Learned estimates of DFT results for materials that may not exist (not first-principles results):

ML-HSE predicts that CrTiSb in P4/nmm, No. 129 has an estimated band gap of 0.0 eV.

ML-HSE gives Ba$_{3}$CeNp$_{2}$O$_{9}$ in P$\bar{3}$m1, No. 164 an estimated band gap of 2.2 eV.

ML-HSE predicts that Cs$_{2}$TcBr$_{6}$ in Fm$\bar{3}$m, No. 225 has an estimated band gap of 2.7 eV.

ML-HSE predicts that Cu8Al15SiO32 in C2/m has an estimated band gap of 0.5 eV.

ML-HSE predicts that Si3TeSe6 in P-3m1 has an estimated band gap of 0.5 eV.

ML-HSE gives BaPt$_{12}$ in I4/mmm, No. 139 an estimated band gap of 0.0 eV.

ML-HSE gives BaEuMg3Sb2Se3 in Cmmm an estimated band gap of 0.5 eV.

ML-HSE predicts that Al4ZrO8 in R-3m has an estimated band gap of 5.0 eV.